Machine-learning estimates, not calculations

4H-SiC, Mg on C's site next to P on Si's site | ML-estimated HSE06 | binding energy (positive if they attract) (Mg_C(-2) + P_Si(+1) → Mg_C–P_Si(-1)): 1.99 eV
BAs in F-43m, H migration by the interstitial mechanism, zinc-blende, charge -1 | ML-estimated HSE06 | hopping barrier for long-range diffusion: 1.12 eV
monoclinic HfO2 in P21/c, 1NN complex of the Sn_Hf substitutional defect with one N atom in place of a host O atom | estimated HSE06 | energy released by the reaction N_O(-1) + Sn_Hf(0) → N_O–Sn_Hf(-1): 0.3 eV
zinc-blende ZnSe, +1 state of I on the Se site paired with a Se vacancy | estimated r2SCAN | diffusion barrier: 2.38 eV
wurtzite GaN, first-neighbour pair formed by Zn substituting for Ga and interstitial K | ML-HSE06 | binding energy for all-neutral constituents: 3.58 eV
2H-MoS2, one Ti atom in place of a host Mo atom adjacent to substitutional Zr on the Mo site | ML-HSE06 (remark: shallow levels aren't counted) | ε(-1/-2) referenced to the valence band edge: 0.17 eV
cubic diamond (C), single Na atom replacing C in the first coordination shell of substitutional P on the C site | ML-HSE06 | association energy for Na_C(-1) + P_C(+1) → Na_C–P_C(0): 2.94 eV
A-La2O3, single Na atom replacing La as a nearest neighbour of Ta on the La sublattice | ML-HSE06 (remark: shallow levels aren't counted) | -1/-2 thermodynamic level (from VBM): 4.68 eV
beta-Ga2O3 in C2/m, indium atom occupying a gallium site next to a lithium interstitial | ML-predicted HSE06 | energy gain upon In_Ga(0) + Li_i(+1) → In_Ga–Li_i(+1): 0.03 eV
tetragonal SrTiO3, single Fe atom replacing Ti as a nearest neighbour of one Fe atom in place of a host Ti atom | ML-HSE06 | binding energy with pair and constituents neutral: 0.24 eV
zinc-blende InP, F on P's site next to O on P's site | surrogate HSE06 | complex binding energy with E_F at the valence band's top: -0.13 eV
BN in F-43m, migration of interstitial Co, zinc-blende, charge +1 | surrogate r2SCAN | diffusion barrier: 1.22 eV
α-Al2O3 in R-3c, Li on Al's site next to P on Al's site | ML-HSE06 (remark: shallow levels aren't counted) | energy of the +3/+2 transition above the valence band top: 0.01 eV
orthorhombic Si2N2O, F on the O sublattice paired with Re occupying one Si site at nearest-neighbour distance | ML-HSE06 (remark: shallow levels aren't counted) | 0/-1 thermodynamic level below the CBM: 2.56 eV
rutile GeO2, Cd at a site normally held by Ge and Zn at a site normally held by Ge on neighbouring sites | surrogate HSE06 (remark: shallow levels aren't counted) | depth of the 0/-1 level below the CBM: 2.83 eV
zinc-blende GaP, one H atom in an interstitial position and Ti at a site normally held by Ga on neighbouring sites | ML-estimated HSE06 (remark: shallow levels aren't counted) | transition level above valence band (+1/0): 0.81 eV